Every entry in this file is a machine-learned estimate of what the listed functional would return, not a calculated or measured result. Some random noise has been added.

The estimated r2SCAN meta-GGA data give the dopant segregation energy for the Mo_i defect at the interface of a-SiO₂ on SiGe₃(001) (remark: an idealized interface; a learned potential made the glass) as -0.9 eV.
We report the estimated HSE06 hybrid DFT complex binding energy (neutral pair from neutral constituents, positive means attraction) for N on P's site next to interstitial Mn in zinc-blende GaP (F-43m) as 0.8 eV.
Applied to the (Pt_Ga + Coᵢ) complex in zinc-blende GaAs, estimated HSE06 hybrid DFT gives the binding energy for neutral pair from neutral constituents (positive = bound) as about 0.8 eV.
As for the SnAl2V complex in Si (remark: all defects neutral), the cumulative binding energy with estimated HSE06 hybrid DFT comes out at about 3.2 eV.
